Machine-learning estimates, not calculations

wurtzite AlN, Mn on Al's site next to Y on Al's site by ML-estimated HSE06 (remark: shallow levels aren't counted) → thermodynamic +2/+1 level above the valence band 0.66 eV
diamond cubic Si in Fd-3m, K atom at an interstitial site beside Au in place of one Si atom by ML-estimated HSE06 (remark: shallow levels aren't counted) → E(+1/0) − E_VBM 0.27 eV